Output of a DFT surrogate for real and hypothetical materials (not calculations).

Compound; Method; Remark; Energy of formation (E_form) [eV atom⁻¹]
amorphous Ga–Ge–Si (54 at.% Ga, 6 at.% Ge and 40 at.% Si); ML-r2SCAN+D3; a learned potential made the glass; -0.45
amorphous Si86Mg14 oxynitride with 16% N; ML-r²SCAN; a learned potential made the glass; -2.56
amorphous Si-La-Ti-O-N (cation ratio Si:La:Ti = 51:45:4, N/(N+O) = 0.4); ML-r²SCAN; a learned potential made the glass; -2.54
amorphous Si93La7 oxide; ML-r²SCAN; a learned potential made the glass; -2.98
amorphous Si-Y-Sr-O-N (cation ratio Si:Y:Sr = 47:40:13, N/(N+O) = 0.37); ML-r²SCAN; a learned potential made the glass; -2.62
amorphous Si85Rh15 oxynitride with 10% N; ML-r²SCAN; a learned potential made the glass; -2.56
amorphous Si-Al-O-N (cation ratio Si:Al = 69:31, N/(N+O) = 0.1); ML-r²SCAN; a learned potential made the glass; -2.73
amorphous Ge–Si–Te–Se (20 at.% Ge, 13 at.% Si, 62 at.% Te and 5 at.% Se); ML-r2SCAN+D3; a learned potential made the glass; 0.02
amorphous Ge–As–Sb–Se–S (13 at.% Ge, 13 at.% As, 13 at.% Sb, 29 at.% Se and 32 at.% S); ML-r2SCAN+D3; a learned potential made the glass; -0.17
amorphous Si51Ga31Ti12Y6 oxide; ML-r²SCAN; a learned potential made the glass; -2.83
amorphous germanium-sulfur (20 at.% Ge and 80 at.% S); ML-r2SCAN+D3; a learned potential made the glass; -0.13
amorphous Mg–Se (12 at.% Mg and 88 at.% Se); ML-r2SCAN+D3; a learned potential made the glass; -0.12
amorphous As66Mg25Ta9 oxide; ML-r²SCAN; a learned potential made the glass; -2.24
amorphous Si19As81; ML-r2SCAN+D3; a learned potential made the glass; -0.09
amorphous Ge–Si–Sb (33 at.% Ge, 51 at.% Si and 16 at.% Sb); ML-r2SCAN+D3; a learned potential made the glass; -0.21
amorphous As63Al37 oxynitride with 23% N; ML-r²SCAN; a learned potential made the glass; -1.94